Within ML-DFT-HSE06, the (100) face of tetragonal S3Zr (P-421m) (from the bulk band edges) is found to have an ionisation energy of 6.19 eV.